ML estimates:

With ML-DFT (r2SCAN), we obtain for the (101) FeV2Ti surface (space group Immm) an electron work function of 3.68 eV. Calculations on Cd vacancy in Cd2Si2As3P (space group C2) with ML-hybrid DFT (HSE06) (remark: further charges may be stable) yield a (0/−) acceptor level above the valence band of 0.12 eV. With ML-hybrid DFT (HSE06), we obtain for K4La3InO8 (space group R-3m) a predicted bandgap of 3.73 eV. With ML-r2SCAN with HSE06's shift, we obtain for a-Al0.49Si0.38Zr0.13O1.01N0.5 (remark: a learned potential made the glass; this method failed a lab check) a predicted Tauc band gap of 4.17 eV. Calculations on Zn4IrPt3La2 (space group P-4m2) with ML-DFT (r2SCAN) yield an E_form of -0.82 eV per atom. With ML-hybrid DFT (HSE06), we obtain for KSi15N15(N3) (space group Pm) a predicted bandgap of 0.95 eV. With ML-r2SCAN with HSE06 band edges, we obtain for a MgLa/ZnO(10-10) stack (remark: this method failed a lab check) a Schottky barrier height for electrons of -0.21 eV. With ML-r2SCAN with HSE06 band edges, we obtain for a Rh2Si/α-Ga2O3(0001) stack (remark: this method failed a lab check) a Schottky barrier height for electrons of 1.00 eV. Calculations on the (114) Y5N6 surface (space group I4/mmm) with ML-DFT (r2SCAN) yield an E_surf of 0.96 J/m². With ML-r2SCAN with HSE06 band edges, we obtain for Sb on F-terminated diamond(001) (remark: this method failed a lab check) a Schottky barrier height for electrons of 1.39 eV. With ML-DFT (r2SCAN), we obtain for Al5Ga2La2 (space group P4/mmm) an E_form of -0.46 eV per atom. Calculations on Pb2SbIn3O8 (space group C2/m) with ML-DFT (r2SCAN) (remark: without LO-TO splitting) yield a top zone-centre optical mode of 660 cm-1.